Predictions of a model fitted to DFT for possibly hypothetical materials (not simulated directly):

ML-r2SCAN+rVV10 predicts that Mg2HfTe4 in Cmmm (at 300 K) has a median free path (heat carriers) of 15.0 nm.

ML-r2SCAN+rVV10 gives AgYAu2Sb2 in P-3m1 a highest plasma frequency of 2.28 eV.

ML-DFT-r2SCAN gives Ca2Al4NiPt2 in R-3m (remark: probably metallic, and in good metals electrons carry most of the heat) a minimum lattice thermal conductivity of 0.756 W/(m K).

ML-DFT-r2SCAN gives BaPtSc4 in Cmcm a permittivity at 633 nm (ε2) of 15.5.

ML-r2SCAN with spin–orbit coupling predicts that C9H14F4O3 in Pc has a r2SCAN gap with the coupling of 5.99 eV.

ML-r2SCAN and r2SCAN+rVV10 predicts that AlAsSe3 in Cmc21 has a reflectance below the gap of 0.265.

ML-r2SCAN+rVV10 gives BaSr2Zn2O5 in P63/mmc a predicted least direct gap of 2.44 eV.

ML-DFT-r2SCAN predicts that BaMo2O6 in I41/a has a largest atomic moment of 0.43 μB.